Approximate values from a learned model (not simulated directly):

ML-r²SCAN run on silicon(IV) oxide (SiO2) (P4_2/mnm), neutral O-site vacancy, oxygen-rich environment finished: E_form = 7.05 eV